# Approximate values from a learned model (not calculations)

Task: estimate the ML-r²SCAN+U result for monoclinic IrGa3O6 (C2/m) (300 K).
Answer: coherences' conductivity κC as a percentage of total lattice thermal conductivity 1

Task: estimate the ML-r2SCAN result for monoclinic Ca3Ga2N4 (C2/c) (300 K).
Answer: coherences' conductivity κC as a percentage of total lattice thermal conductivity 11

Q: What does ML-r2SCAN give for orthorhombic Hf3SiNi4Pb8S20 (Cmc21) (300 K)?
A: The coherences' conductivity κC as a percentage of total lattice thermal conductivity is 37.

Task: estimate the ML-r2SCAN result for monoclinic BaZnV2O7 (P21/c) (300 K).
Answer: coherences' conductivity κC as a percentage of total lattice thermal conductivity 47

Task: estimate the ML-r²SCAN+U result for monoclinic FeIn3O6 (C2/m) (300 K).
Answer: coherences' conductivity κC as a percentage of total lattice thermal conductivity 3

Task: estimate the ML-r²SCAN+rVV10 result for monoclinic ordered CdTe0.75S0.25 (P2) (300 K).
Answer: coherences' conductivity κC as a percentage of total lattice thermal conductivity 3

Task: estimate the ML-r²SCAN+U result for cubic CoAl2O4 (Fd-3m) (300 K).
Answer: coherences' conductivity κC as a percentage of total lattice thermal conductivity 3

Task: estimate the ML-r²SCAN+rVV10 result for Li3VTe4 (P-43m) (at 300 K).
Answer: coherences' conductivity κC as a percentage of total lattice thermal conductivity 8

Q: What does ML-r²SCAN+rVV10 give for tetragonal AuInSe2 (I-42m) (300 K)?
A: The coherences' conductivity κC as a percentage of total lattice thermal conductivity is 3.

Task: estimate the ML-r²SCAN+U result for rhombohedral CoHPO4·H2O (R-3) (300 K).
Answer: coherences' conductivity κC as a percentage of total lattice thermal conductivity 13

Task: estimate the ML-r2SCAN result for triclinic FrFe(CO3)F2 (P-1) (300 K).
Answer: coherences' conductivity κC as a percentage of total lattice thermal conductivity 17

Q: What does ML-r2SCAN give for monoclinic K2HfF6 (C2/c) (300 K)?
A: The coherences' conductivity κC as a percentage of total lattice thermal conductivity is 31.